Estimates from a network trained on simulations for materials that may not exist (not simulated directly)

crystal & symmetry & system & functional & result \\
\hline
Ba3Th3Cd7 & Pbam & - & ML-r2SCAN meta-GGA & interband contribution to ε$_2$ at 2 eV 18.4 \\
Gd$_7$Al$_7$Sb$_2$Te$_7$O$_{47}$ & Pma2 & at T = 300 K & ML-r2SCAN meta-GGA & κ$_{lat}$ 6.3 W m⁻¹ K⁻¹ \\
Ba$_{10}$Sr$_3$Mg$_6$In$_2$GePd & Pmn2$_1$ & - & ML-r2SCAN meta-GGA & Poisson's ratio 0.271 \\
Y$_2$AlAg & P2/m & - & ML-r2SCAN meta-GGA & ρ·λ 20.3 ×10⁻¹⁶ Ω m² \\
NbY$_3$In$_2$ & P4/mmm & - & ML-r2SCAN meta-GGA & elastic constant C$_{12}$ 50 GPa \\
CaZrRu6C4 & Pmmm & - & ML-r2SCAN meta-GGA & N(E$_F$) including spin-orbit coupling 0.547 per eV per atom \\
BaMgVN$_3$ & Cmcm & - & ML-r2SCAN meta-GGA & elastic constant C$_{11}$ 211 GPa \\
CaAs$_{15}$ & P$\bar{1}$ & - & ML-r2SCAN+rVV10 & ρλ product along the best axis 42.7 ×10⁻¹⁶ Ω m² \\
Cu$_6$Y$_2$Al & P$\bar{4}$ & - & ML-r2SCAN meta-GGA & ⟨ε$_2$^inter⟩ (800–2500 nm) 54.0 \\
Ca3MnNi8 & R3m & - & ML-r2SCAN meta-GGA & elastic constant C$_{33}$ 189 GPa \\
InAl$_2$F$_9$ & P321 & - & ML-r2SCAN meta-GGA & hole Fröhlich parameter α$_h$ 13.4 \\
Ce2N5 & P21/m & - & ML-r2SCAN+rVV10 & reflectance at 650 nm 43.5 % \\